Formula & Functional & Result \\
\hline
tetragonal zirconia(001) on top of orthorhombic Te2SO7(010) & ML-r²SCAN+rVV10 with HSE06 band edges & VBO (ZrO2 relative to Te2SO7) 1.25 eV \\
hexagonal silicon nitride (11-20) on top of chalcopyrite silver gallium telluride (110) & ML-r²SCAN+rVV10 with HSE06 band edges & VBO (Si3N4 relative to AgGaTe2) -1.95 eV \\
γ-AgI(100) on top of monoclinic HgCdO2(100) & ML-r²SCAN+rVV10 with HSE06 band edges & VBO (AgI relative to HgCdO2) 0.86 eV \\
hexagonal zinc oxide (11-20) on top of tetragonal copper indium diselenide (103), fit 2 & ML-r²SCAN+rVV10 with HSE06 band edges & VBO (ZnO relative to CuInSe2) -1.60 eV \\
triclinic calcium pyrovanadate (101) on top of CsCl-type thallium chloride (110) & ML-r²SCAN+rVV10 with HSE06 band edges & VBO (Ca2V2O7 relative to TlCl) -1.90 eV \\
cubic gallium arsenide (111)A on top of antifluorite sodium telluride (110), fit 2 & ML-r²SCAN+rVV10 with HSE06 band edges & VBO (GaAs relative to Na2Te) 1.22 eV \\
Fm-3m ZrO2(110) on Pm-3m BaSnO3(100) & ML-r²SCAN+rVV10 with HSE06 band edges & VBO (ZrO2 relative to BaSnO3) 0.09 eV \\
P-3m1 CaO2H2(0001) on Pm-3m BaSnO3(100) & ML-r²SCAN+rVV10 with HSE06 band edges & VBO (CaO2H2 relative to BaSnO3) -1.16 eV \\
tetragonal Ba4Sb2O(101) on top of hexagonal yttrium monoselenide (0001) & ML-r²SCAN+rVV10 with HSE06 band edges & VBO (Ba4Sb2O relative to YSe) 0.01 eV \\
rhombohedral antimony telluride (0001) on top of tetragonal tin dioxide (100) & ML-r²SCAN+rVV10 with HSE06 band edges & VBO (Sb2Te3 relative to SnO2) 3.39 eV \\
Fd-3m Si(111) on P63mc ZnS(0001)A [4H polytype] & ML-r²SCAN+rVV10 with HSE06 band edges & VBO (Si relative to ZnS) 1.40 eV \\
Fm-3m LiCl(100) on Cmcm La3TaO7(110) & ML-r²SCAN+rVV10 with HSE06 band edges & VBO (LiCl relative to La3TaO7) -1.37 eV \\